Surrogate-model predictions

{"formula": "Y2O3", "case": "I_i with charge -1, bixbyite", "xc": "ML-predicted HSE06", "migration energy [eV]": 1.43}
{"formula": "Si2N2O", "sg": "Cmc21", "case": "Cr migration by the interstitial mechanism, orthorhombic, charge +3", "xc": "ML-estimated r2SCAN", "activation energy for migration [eV]": 0.72}
{"formula": "WS2", "case": "Sb in interstitial configuration in charge state +1, bulk 2H", "xc": "ML-predicted r2SCAN", "activation energy for migration [eV]": 1.01}
{"formula": "wurtzite BeO", "case": "diffusing C interstitials, q = 0", "xc": "surrogate HSE06", "activation energy for migration [eV]": 1.83}
{"formula": "HfSiO4", "case": "Nb in interstitial configuration, q = +2, zircon-type", "xc": "surrogate r2SCAN", "kinetic barrier to long-range diffusion [eV]": 0.55}
{"formula": "α-Al2O3", "case": "I(i) with charge -1", "xc": "ML-estimated HSE06", "activation energy for migration [eV]": 1.54}
{"formula": "rock-salt MgO", "case": "interstitial Ag atom in the +2 charge state", "xc": "ML-r2SCAN", "migration enthalpy [eV]": 1.02}
{"formula": "ZnO", "sg": "P63mc", "case": "Au migration by the interstitial mechanism, wurtzite, charge +3", "xc": "ML-r2SCAN", "migration barrier [eV]": 1.3}
{"formula": "zinc-blende ZnTe", "case": "As atom at an interstitial site in charge state +3", "xc": "estimated r2SCAN", "rate-limiting migration barrier [eV]": 1.07}
{"formula": "Sc2O3", "sg": "Ia-3", "case": "nickel migration by the vacancy mechanism, bixbyite, on Sc's site, paired with a vacancy of Sc, charge -4", "xc": "estimated r2SCAN", "rate-limiting migration barrier [eV]": 2.24}
{"formula": "bixbyite In2O3", "case": "diffusing Ni interstitials in the +1 charge state", "xc": "estimated r2SCAN", "migration barrier [eV]": 0.61}
{"formula": "SrTiO3", "sg": "I4/mcm", "case": "diffusing N interstitials in the +5 charge state, tetragonal", "xc": "ML-predicted HSE06", "migration enthalpy [eV]": 1.47}
{"formula": "LiTaO3", "case": "Ca in interstitial configuration with charge +2, rhombohedral", "xc": "ML-estimated r2SCAN", "migration energy [eV]": 2.06}
{"formula": "fcc Rh", "case": "substitutional Re on the Rh sublattice diffusing with a Rh vacancy", "xc": "ML-r2SCAN", "energy barrier for diffusion (excluding formation) [eV]": 2.01}
{"formula": "cuprite Cu2O", "case": "interstitial Sr atoms, q = +2", "xc": "ML-predicted r2SCAN", "energy barrier for diffusion (excluding formation) [eV]": 0.47}
{"formula": "GaAs", "sg": "F-43m", "case": "Li hopping via vacancies, zinc-blende, on Ga's site, paired with a vacancy of Ga, charge -5", "xc": "ML-predicted r2SCAN", "hopping barrier for long-range diffusion [eV]": 1.79}